Q: What does ML-r2SCAN with HSE06 band edges give for interstitial Fe in MgCd3O4 in P-43m (remark: further charges may be stable)?
A: The charge-state transition level (0/+) referenced to the VBM is 1.95 eV.

Task: estimate the ML-r2SCAN meta-GGA result for amorphous Co48Ta34La18 oxide (remark: a learned potential made the glass).
Answer: predicted gap with tail states 3.21 eV

Q: What does ML-r2SCAN meta-GGA give for the Si (111)–CoAl interface, with segregated S?
A: The interfacial energy σ is 0.57 J m⁻².

Task: estimate the ML-r2SCAN meta-GGA result for the Si (111)–ScRh3 interface.
Answer: interfacial energy σ -1.80 J m⁻²

Task: estimate the ML-HSE06 hybrid DFT result for Li at the Mn position (Li_Mn) in MnSiTeO6 in P312 (remark: further charges may be stable).
Answer: charge-state transition level (-/0) referenced to the VBM 0.57 eV

Task: estimate the ML-r2SCAN, from the Fermi surface result for NiZrSe2 in P2/m.
Answer: average plasma frequency ωp 1.19 eV

Task: estimate the ML-r2SCAN+rVV10 result for MgZn2SSe2 in I-4m2.
Answer: G 25.3 GPa

Task: estimate the ML-r2SCAN meta-GGA result for Mn4InIr in I-42m.
Answer: G 57 GPa